{"formula": "HfMoGa₂Si₂", "sg": "P2₁/m", "xc": "ML-r2SCAN+rVV10", "min(E_non-FM) − E_FM [meV per magnetic atom]": -2}
{"formula": "Ca₂YTaN₄", "sg": "Pmn2₁", "xc": "ML-DFT-r2SCAN", "maximum polar-mode LO frequency ω_LO [1/cm]": 811}
{"formula": "CsAlCrBiMo2O11", "sg": "P-1", "xc": "ML-r2SCAN+U", "largest local spin moment inside an integration sphere [μ_B]": 2.42}
{"formula": "Ni2InSiTe3Se", "sg": "Cm", "xc": "ML-DFT-r2SCAN", "phonon contribution to the Helmholtz free energy (T = 50 K) [meV atom⁻¹]": 27.8}
{"formula": "YHf5Cu4Ru3", "sg": "C2/m", "xc": "ML-DFT-r2SCAN", "absorptive part of the interband relative permittivity at 1.25 eV": 28.1}
{"formula": "Ba2P7Cl", "sg": "P21/m", "xc": "ML-r2SCAN+rVV10", "predicted direct gap E_g^dir [eV]": 1.97}
{"formula": "Ce3Sn5", "sg": "Cmcm", "xc": "ML-DFT-r2SCAN", "ΔE_f with SOC [eV per atom]": -0.70}
{"formula": "BaRuGa₂", "sg": "Pnma", "xc": "ML-DFT-r2SCAN", "real permittivity ε′ at 633 nm": 2.3}